These calculated values have been blurred a little, so none is exact.

In the case of migration of the helium interstitial in wurtzite BeO (neutral), the migration energy along [0 0 1] from approximate HSE06 is about 1.93 eV.
We report the approximate r2SCAN barrier to long-range migration in three dimensions for Va_{O}-mediated F_{O} diffusion in rutile GeO2 (+1 charge state) as 3.4 eV.
Using approximate HSE06, we find that the barrier to long-range migration in three dimensions for Hf migration by the interstitial mechanism in SiGe (F-43m, ordered zinc-blende, charge +1, unpaired electrons: 3) (remark: If the spin changes on the way, to 1 unpaired electrons, the barrier in r2SCAN could be as low as 1.88 eV; If the spin changes on the way, to 1 unpaired electrons, the barrier in HSE06 could be as low as 1.95 eV) is 2.25 eV.
The value we adopt for the approximate HSE06 barrier to long-range migration in three dimensions of migration of the calcium interstitial in rocksalt MgO (+2 charge state) (remark: r2SCAN's barrier changed by -0.37 eV from the smaller supercell to the larger, so it may not be converged in the cell's size; In r2SCAN a form with the displaced host atom further from the guest, or the host further rearranged, lies up to 0.2 eV below the lowest compact form) is about 1.80 eV.
For a system consisting of migration of the antimony interstitial in garnet Y3Al5O12 (-1 charge state) (remark: In r2SCAN a form with the displaced host atom further from the guest, or the host further rearranged, lies up to 0.4 eV below the lowest compact form; The lowest form's or the saddle's largest moves, in the smaller cell and then in HSE06, add up to over 0.8 Å, so HSE06's value is less sure), the approximate r2SCAN barrier to long-range migration in three dimensions is about 1.1 eV.
Applied to migration of the zinc interstitial in hexagonal BN (+2 charge state), approximate HSE06 gives the (0 0 1) in-plane migration barrier as about 0.03 eV.
For a system consisting of migration of the boron interstitial in zincblende GaAs (-1 charge state), the approximate HSE06 barrier to long-range migration in three dimensions is about 0.93 eV.
For Va_{Nb}-mediated Ru_{Nb} diffusion in bcc Nb, the barrier to long-range migration in three dimensions expected from approximate r2SCAN is 1.93 eV.
Next is migration of the zinc interstitial in tetragonal SnO (+2 charge state), where approximate HSE06 puts the (0 0 1) in-plane migration barrier at about 0.8 eV.
Result for Fe migration by the interstitial mechanism in In2O3 (Ia-3, bixbyite, charge +2, unpaired electrons: 4), approximate HSE06 level, barrier to long-range migration in three dimensions: about 0.47 eV.
Method: approximate HSE06; property: migration energy along [0 0 1]; structure: B migration by the interstitial mechanism in HfO2 (P21/c, monoclinic, charge +3); value: about 0.29 eV.
Here the migration energy along [0 0 1] for migration of the gallium interstitial in zircon-type HfSiO4 (+1 charge state) is given by approximate HSE06 as 0.10 eV.
When migration of the tantalum interstitial in θ-Al2O3 (+2 charge state, unpaired electrons: 1) is treated with approximate r2SCAN, the migration energy along [0 0 1] is 1.5 eV.
For migration of the phosphorus interstitial in zircon-type ZrSiO4 (+5 charge state) (remark: r2SCAN's barrier changed by -0.30 eV from the smaller supercell to the larger, so it may not be converged in the cell's size; In r2SCAN a form with the displaced host atom further from the guest, or the host further rearranged, lies up to 0.6 eV below the lowest compact form), the migration energy along [0 0 1] expected from approximate r2SCAN is 1.01 eV.
